Estimates, from a fitted model

For each compound: ML-estimated bandgap [eV]; ML-estimated enthalpy of formation [eV atom⁻¹]; ML-estimated highest zone-center phonon frequency [cm⁻¹]
CsAlS2: 4.70, -1.60, 519
Ca5Ta4O15 [P-3c1]: 4.52, -3.31, 887
KGaSb2S7: 2.23, -0.57, 421
Tm0.03Y0.97SeBO2: 3.39, -2.71, 1492
MnO1.2Te0.8: 1.58, -1.37, 512
EuS0.25O0.75: 1.21, -3.00, 259
Sr2ZrO3F2: 5.12, -3.82, 717
Rb0.2Cs0.8AuSe2: 1.61, -0.64, 234
K3ZnAgBr6: 3.99, -1.52, 227
FeTeAs6: 0.50, -0.14, 299
CoN0.1Nb1.97O5.85Ta0.03: 2.36, -2.51, 875
AgAl(IO3)4: 3.21, -0.69, 895
In(CuTe)3: 0.81, -0.27, 193
GaCu0.99Li0.01Se2: 1.68, -0.58, 275
Pd0.08Pt0.92O2: 1.26, -0.56, 722
Sr2.95Ca0.05AlAs3: 1.31, -1.18, 330